Estimates, from a fitted model

# ML-estimated thermal conductivity κ [W/m·K]; ML-estimated hardness [gigapascals]
Mn$_2$S$_7$: 2.9 3.4
Eu$_2$P$_2$Ge: 2.0 4.1
GePS3: 2.8 1.4
YbMg$_2$As$_2$: 3.6 5.2
Cs$_3$Sm$_2$I$_6$Cl$_3$: 0.40 0.73
Ga0.67B0.33N (P63mc): 21 19
GdCuSeO: 2.0 3.6
monoclinic Ca$_4$HoB$_3$S$_{10}$ (Cm): 1.4 3.1
TlBr3: 0.43 0.39
Zr$_{0.9}$Ti$_{0.1}$MnO: 3.6 10
W$_2$O$_7$Sm$_2$: 3.5 10
TaSe$_{0.27}$Te$_{1.73}$: 2.4 2.1
CuNiSn$_2$: 56 3.6
orthorhombic AlRbP$_2$O$_7$·3H$_2$O (Aea2): 1.1 2.3
Fe$_{0.1}$Co$_{0.9}$As$_2$O$_6$: 8 7.4
Ce$_8$V$_2$O$_{15}$: 3.1 9